Machine-learning estimates, not calculations

Calculations on the S_N-Zr_Si pair in Si2N2O (space group Cmc21) with surrogate HSE06 (remark: shallow levels aren't counted) yield a transition level for -1/-3 relative to the VBM of 6.35 eV. Calculations on an interstitial vanadium atom complexed with a substitutional Ta impurity at the Hf site in monoclinic hafnium oxide (space group P21/c, monoclinic) with surrogate HSE06 (remark: shallow levels aren't counted) yield a (1+/0) charge transition level above the VBM of 4.23 eV. Calculations on substitutional C on the O sublattice paired with substitutional Li on the Mg sublattice in rock-salt MgO with ML-predicted HSE06 (remark: shallow levels aren't counted) yield a ε(-2/-3) referenced to the valence band edge of 4.96 eV. With ML-HSE06, we obtain for aluminum on the hafnium site paired with a Cu_i interstitial in HfZrO4 (space group Pc) (an ordered alloy) (remark: shallow levels aren't counted) a transition level above valence band (0/-2) of 5.09 eV. Calculations on a Si atom at an interstitial site beside interstitial H in zinc-blende SiGe (an ordered alloy) with ML-estimated HSE06 (remark: shallow levels aren't counted) yield a transition level above valence band (+1/0) of 0.9 eV. With surrogate HSE06, we obtain for the Ge_Hf-V_Si pair in hafnon, HfSiO4 (remark: shallow levels aren't counted) a -1/-4 thermodynamic level (from VBM) of 3.08 eV. With ML-HSE06, we obtain for the first-neighbour pair formed by a vacant O site and a single Na interstitial in α-Al2O3 (remark: shallow levels aren't counted) a transition level above valence band (-1/-3) of 8.02 eV. Calculations on La on the Sn sublattice with Na at an interstitial site as its nearest neighbour in rutile SnO2 with ML-predicted HSE06 (remark: shallow levels aren't counted) yield a transition level above valence band (+2/+1) of 0.08 eV. With ML-estimated HSE06, we obtain for the Ca_Ga-Y_Ga complex in β-Ga2O3 (space group C2/m) (remark: shallow levels aren't counted) a transition level above valence band (+1/0) of 0.55 eV. With surrogate HSE06, we obtain for an extra, interstitial In atom beside a P_O substitution in InGaZnO4 (space group P2/m) (an ordered alloy) (remark: shallow levels aren't counted) a +4/+2 level relative to the VBM of 0.83 eV. Calculations on O on Zr's site next to Ta on Zr's site in ZrSiO4 (space group I41/amd) with ML-estimated HSE06 (remark: shallow levels aren't counted) yield a transition level above valence band (-1/-2) of 4.58 eV. With ML-predicted HSE06, we obtain for the C_N-Cd_Al pair in wurtzite AlN (remark: shallow levels aren't counted) a transition level for +4/+3 relative to the VBM of 0.8 eV.